Estimates for ideal, clean interfaces

At the ML-r2SCAN+rVV10 level, P213 CoSi(100) on Fm-3m Ag(111) shows a work of separation of 2.24 J/m².